Machine-learning estimates, not calculations

* HoTl(111)/TaAs2(20-1): ML-estimated r2SCAN+rVV10 W_sep 2.3 J/m2
* PtSn(10-11)/NdCd(110): ML-estimated r2SCAN+rVV10 W_sep 2.8 J/m2
* LiGa(111)/t-ZrO2(101): ML-estimated r2SCAN+rVV10 (remark: this method failed a lab check: work of separation) W_sep 0.8 J/m2
* NbAu2(10-11)/LaNbO4(110): ML-estimated r2SCAN+rVV10 (remark: this method failed a lab check: work of separation) W_sep 1.2 J/m2